Machine-learning estimates, not calculations

1. 3C-carborundum, As_i migration, charge state 0: surrogate r²SCAN migration barrier 1.79 eV